amorphous C65H35 (2.796 g/cm3) was studied in ML-r²SCAN+rVV10 (remark: a learned potential made the glass), where its formation energy equals 0.34 eV/atom.
amorphous Al36Si35Ba29 oxide was studied in ML-r²SCAN+rVV10 (remark: a learned potential made the glass), where its formation energy equals -3.21 eV/atom.
Within ML-r2SCAN, amorphous Co35Ni29B36 (at.%) (remark: a learned potential made the glass) is found to have a formation energy of -0.07 eV/atom.
amorphous Y65Cr31Ta4 (at.%) was studied in ML-r2SCAN (remark: a learned potential made the glass), where its formation energy equals 0.24 eV/atom.
Within ML-r2SCAN, amorphous Ca62Co18Ta10B10 (at.%) (remark: a learned potential made the glass) is found to have a formation energy of 0.10 eV/atom.
Within ML-r²SCAN+rVV10, amorphous P2O5–SiO2 (68.1 mol% P2O5, 31.9 mol% SiO2) (remark: a learned potential made the glass) is found to have a formation energy of -2.34 eV/atom.
amorphous C62Bi23Te10Si5 oxide was studied in ML-r²SCAN+rVV10 (remark: a learned potential made the glass), where its formation energy equals -1.82 eV/atom.
amorphous Fe82B8P10 (at.%) was studied in ML-r2SCAN (remark: a learned potential made the glass), where its formation energy equals -0.02 eV/atom.
Within ML-r²SCAN+rVV10, amorphous ZnO–GeO2–Ta2O5 (66.7 mol% ZnO, 29.2 mol% GeO2, 4.2 mol% Ta2O5) (remark: a learned potential made the glass) is found to have a formation energy of -1.82 eV/atom.
Within ML-r2SCAN, amorphous Ti79Ta8B3C10 (at.%) (remark: a learned potential made the glass) is found to have a formation energy of -0.08 eV/atom.
Within ML-r²SCAN+rVV10, amorphous In2O3–ZnO–SnO2 (29.9 mol% In2O3, 50.6 mol% ZnO, 19.5 mol% SnO2) (remark: a learned potential made the glass) is found to have a formation energy of -1.70 eV/atom.
amorphous GeO2–SiO2 (57 mol% GeO2, 43 mol% SiO2) was studied in ML-r²SCAN+rVV10 (remark: a learned potential made the glass), where its formation energy equals -2.26 eV/atom.
amorphous Al80Ta10La6Hf4 oxide was studied in ML-r²SCAN+rVV10 (remark: a learned potential made the glass), where its formation energy equals -3.27 eV/atom.
amorphous Ag19Te12Se69 (at.%) was studied in ML-r²SCAN+rVV10 (remark: a learned potential made the glass), where its formation energy equals 0.06 eV/atom.
amorphous SiO2–CaO–Y2O3 (65.2 mol% SiO2, 26.1 mol% CaO, 8.7 mol% Y2O3) was studied in ML-r²SCAN+rVV10 (remark: a learned potential made the glass), where its formation energy equals -3.23 eV/atom.
amorphous Ta2O5–BaO–HfO2 (57.5 mol% Ta2O5, 29.9 mol% BaO, 12.6 mol% HfO2) was studied in ML-r²SCAN+rVV10 (remark: a learned potential made the glass), where its formation energy equals -3.18 eV/atom.